A fitted model's guesses for possibly hypothetical materials (not calculations).

With ML-r2SCAN meta-GGA, we obtain for Ba2Mn2Ge2C [C2/m] a ħω_p of 1.48 eV.